Estimates, from a fitted model

For each compound: ML-estimated compression modulus [GPa]; ML-estimated polycrystalline Young's modulus [gigapascals]; ML-estimated thermal conductivity [W/(cm K)]; ML-estimated highest phonon frequency [cm⁻¹]
Nd$_{3}$LaSc$_{4}$O$_{12}$ = 171 220 0.0263 680
K$_{2}$TiO$_{3}$ = 53 63 0.0232 790
Rb$_{2}$MnBr$_{6}$ = 14.6 17 0.0060 240
CRu$_{2}$Ge$_{2}$ = 192 240 0.076 670
Ga$_{2}$K$_{8}$O$_{7}$ = 42.8 42 0.0190 600
HfS0.4O1.6 [P-3m1] = 182 220 0.065 660
Eu$_{0.8}$Sm$_{0.2}$Pd$_{3}$B$_{0.32}$ = 132 120 0.173 310
Pd3DyS4 [Pm-3n] = 118 80 0.053 370
Ga$_{1.32}$Fe$_{0.68}$O$_{3}$ = 200 230 0.075 750
LaGe$_{2}$ = 71 70 0.137 230
EuCoO$_{3}$ = 177 220 0.059 630
GdAl$_{5}$Pd = 93 150 0.327 350
NaInC$_{2}$O$_{6}$ [C2/c] = 66 80 0.0366 1500
MgClF = 49.7 73 0.059 490
KCaF3 = 50 70 0.0444 380
Mg$_{0.96}$Sc$_{0.04}$Zn$_{2}$ [P6$_{3}$/mmc] = 63 100 0.401 290
Tc$_{0.97}$Re$_{0.03}$Cl$_{4}$ = 14.8 22 0.0176 430
LaMn$_{0.7}$Fe$_{0.3}$O$_{3}$ = 142 160 0.0328 640
Ti$_{0.02}$Zr$_{0.98}$O$_{2}$ = 176 250 0.059 750
S$_{2}$AgLi = 38.7 37 0.0117 430
K$_{3}$Ge$_{20}$ = 53 76 0.086 260
Zr$_{0.83}$Ce$_{0.17}$O$_{2}$ = 162 210 0.0403 740
HfS1.8Se0.2 [P-3m1] = 39.9 66 0.0476 330
Co$_{3}$Sb$_{14}$Mo$_{6}$ = 106 140 0.065 270